- barium silver selenide BaAg2Se2 (P-3m1, no. 164): ML-r2SCAN and r2SCAN+rVV10 refractive index 2.69